GeNb$_3$SbZr$_3$ [P$\bar{1}$, #2]; ML-r2SCAN; plasma energy 2.74 eV
melt-quenched amorphous TeMgYO$_x$ (Te:Mg:Y = 50:25:25); an ML model of a learned potential; mass density (ρ) 4.62 g/cc